Compound & Symmetry & System & Method & Heat of solution ΔH_sol from the pure element [eV] \\
\hline
cobalt metal & I-43m, cubic & Sr at infinite dilution & ML-DFT-r2SCAN & 4.12 \\
hafnium metal & P6_3/mmc, hexagonal & Ni at infinite dilution & ML-DFT-r2SCAN & 0.69 \\
body-centered cubic tantalum metal & - & W at infinite dilution & ML-DFT-r2SCAN & -0.17 \\
Au & Fm-3m & dilute Mg solute & ML-DFT-r2SCAN & -1.63 \\